Estimated by a model fitted to DFT

With ML-estimated HSE06, we obtain for the Co–vacancy complex (Co_i–V_C) in cubic diamond (C) (remark: shallow levels aren't counted) a transition level above valence band (-1/-2) of 4.88 eV.
Calculations on the Sn–Ni complex (Sn_Al–Ni_Al) in θ-Al2O3 with ML-predicted HSE06 (remark: shallow levels aren't counted) yield a transition level above valence band (0/-1) of 5.39 eV.
Calculations on the Te–Ga complex (Te_P–Ga_P) in InP with ML-HSE06 (remark: shallow levels aren't counted) yield a transition level above valence band (+1/0) of 0.62 eV.
With ML-estimated HSE06, we obtain for the Fe–Nb complex (Fe_i–Nb_Hf) in monoclinic HfO2 [P2_1/c, no. 14] (remark: shallow levels aren't counted) a transition level above valence band (-2/-3) of 5.63 eV.